# Estimates from a network trained on simulations (not first-principles results)

With ML-DFT-r2SCAN, we obtain for an amorphous SiO₂–HfO₂ dielectric stack incorporating a layer of Ag–Mg–O with cation fractions of 75% Ag and 25% Mg (remark: a learned potential made the glass; this method failed a lab check; the HfO2 is largely crystalline) a threshold voltage shift ΔVth of -0.859 V.
Calculations on an amorphous SiO₂–HfO₂ dielectric stack incorporating a layer of Nb–Ti–O with cation fractions of 50% Nb and 50% Ti with ML-DFT-r2SCAN (remark: a learned potential made the glass; this method failed a lab check; the HfO2 is largely crystalline) yield a threshold voltage shift ΔVth of -0.164 V.
Calculations on an amorphous SiO₂–HfO₂ dielectric stack incorporating a layer of Ce–Li–O with cation fractions of 50% Ce and 50% Li with ML-DFT-r2SCAN (remark: a learned potential made the glass; this method failed a lab check; the HfO2 is largely crystalline) yield a threshold voltage shift ΔVth of -0.726 V.
Calculations on amorphous SiO2/HfO2 with an oxide layer of 50% Ba and 50% In, at 10.9×10¹⁴ cations/cm² with ML-DFT-r2SCAN (remark: a learned potential made the glass; this method failed a lab check; the HfO2 is largely crystalline) yield a threshold voltage shift ΔVth of -0.909 V.